## orthorhombic TaNb6Al (010) (space group Pmm2, no. 25)
ML-r2SCAN results
direction-averaged surface stress (tensile positive): 2.30 N/m